# Learned estimates of DFT results for possibly hypothetical materials

Task: estimate the ML-r²SCAN+U result for cubic Mg3NiO4 (Pm-3m) (at 300 K).
Answer: lattice thermal conductivity κ_l in the absence of isotopic disorder 43 W m⁻¹ K⁻¹

Q: What does ML-G0W0 with spin-orbit coupling give for cubic ordered In0.25Al0.75Sb (P-43m)?
A: The estimated band gap is 1.50 eV.

Q: What does ML-DFT (r2SCAN) give for a dilute Sn dopant in face-centered cubic palladium?
A: The E_sol relative to the pure solute element is -2.04 eV.

Q: What does ML-DFT (r2SCAN) give for amorphous Ca48Al29Nb23 oxide (remark: a learned potential made the glass)?
A: The static relative permittivity is 13.6.

Q: What does ML-r²SCAN+rVV10 give for an orthorhombic Sr2PaP3(101) slab (Fddd)?
A: The surface energy is 0.91 J m⁻².

Task: estimate the ML-DFT (r2SCAN) result for Si0.62Y0.24Ta0.14O1.75N0.13 glass (remark: a learned potential made the glass).
Answer: formation energy per atom -2.97 eV atom⁻¹

Q: What does ML-HSE06+SOC give for the GaP/AlSb interface grown on GaP(110) (remark: this method failed a lab check)?
A: The conduction band offset ΔE_c (positive if lower in GaP) is -0.76 eV.

Q: What does ML-DFT (r2SCAN) give for a rhombohedral FeCu3In4(01-15) slab (R-3m)?
A: The WF is 4.28 eV.

Q: What does ML-r²SCAN+rVV10 give for tetragonal CsAs2Ta8Te8 (P422)?
A: The estimated band gap is 0.00 eV.

Q: What does ML-r²SCAN+rVV10 give for orthorhombic Co8NiGe (Cmmm)?
A: The E_f is 0.01 eV atom⁻¹.

Task: estimate the ML-DFT (r2SCAN) result for monoclinic NbFe2Rh3 (C2/m).
Answer: estimated band gap 0.00 eV

Q: What does an ML model of the study of adsorption in HSE06 (starting from r²SCAN+rVV10's structures) give for a triclinic Ba2GaRhSe5(001) slab (P-1)?
A: The E_ad of O using HSE06 is 1.74 eV.